Within ML-DFT-r2SCAN, Ca₂Zn₄Mg₃Bi (P4̄m2) is found to have a bulk modulus of 44.3 GPa.